Note: every value here is a machine-learned estimate of the named method's result; none was calculated or measured. Some random noise has been added.

Method: ML-estimated r2SCAN; property: interfacial segregation energy; structure: an interstitial C atom where Yb3Ge5 meets Si(111) (remark: an idealized interface); value: -1.71 eV.
The short answer is that the ML-estimated HSE06 pairwise binding energy for bixbyite In2O3 containing C occupying one In site and P substituting for O as nearest neighbours (remark: all defects neutral) is 2.2 eV.
Checked the ML-estimated r2SCAN+rVV10 relaxed interfacial work of separation for a film of Na(110) on bixbyite-type Sc2O3(110) with 12.5 H atoms per square nanometre at the interface (remark: this method failed a lab check: a work of adhesion's change between two substrates) and got 0.7 J/m2.
For a system consisting of one Ni atom in an interstitial position paired with a single Au interstitial at nearest-neighbour distance in zinc-blende GaP, the ML-estimated HSE06 neutral complex binding energy is about 1.53 eV.
With the ML-estimated r2SCAN functional, the film-substrate work of separation (including relaxation, with the impurity remaining on the surface where it is more stable) for the interface between Ti(0001) and YF3(001) (β-YF3 structure) containing an amount of Mn equivalent to 1/2 ML (remark: not checked against measurements) works out to 0.8 J/m2.
This section concerns one Cu atom in an interstitial position sitting between the RhGe (MnP type) film and the SiGe(110) surface (remark: an idealized interface), whose dopant segregation energy (positive if the dopant prefers the semiconductor interior to every interface site) in ML-estimated r2SCAN is -1.8 eV.
The value we adopt for the ML-estimated HSE06 defect-defect binding energy of the C interstitial and Se occupying one O site side by side in GeO2 (P3121) (remark: all defects neutral) is -0.5 eV.
In the ML-estimated r2SCAN description of the B_Si substitutional defect sitting between the PtAl2 (relaxed from COD 9009032) film and the Si(110) surface (remark: an idealized interface), the interface segregation energy is -0.2 eV.
If ML-estimated r2SCAN is used for N substituting for Ge at the interface that Ge(111) forms with La (fcc) (remark: an idealized interface), the resulting dopant segregation energy is -3.0 eV.
For the Sn_Ge substitutional defect at the plane of contact between Ir2Si and Ge(111) (remark: an idealized interface), ML-estimated r2SCAN gives the segregation energy per atom (most stable interface position minus a position inside the semiconductor) as about -0.2 eV.
The predicted segregation energy per atom (most stable interface position minus a position inside the semiconductor) for substitutional Sn where amorphous La0.9Ga0.1O1.5 meets SiGe(001) (remark: an idealized interface; a learned potential made the glass), using ML-estimated r2SCAN, is -0.32 eV.
Method: ML-estimated r2SCAN; property: relaxed work of adhesion; structure: the interface between Ta(110) and Ti-ended Ti2AlN(0001) (211 MAX structure) containing 9.2 atoms/nm² of S (remark: not checked against measurements); value: 2.35 J/m2.
Property: dopant segregation energy (best interface site relative to the semiconductor interior, negative if the interface is preferred); system: an extra W atom between lattice sites at the interface of Si(110) with an overlayer of VSi2 (remark: an idealized interface); ML-estimated r2SCAN value: -3.3 eV.
Note that the ML-estimated HSE06 complex binding energy (sum of the two neutral formation energies minus that of the neutral pair) for the 1NN complex of an extra Pd atom between lattice sites with an interstitial Cl atom in wurtzite AlN is 4.0 eV.
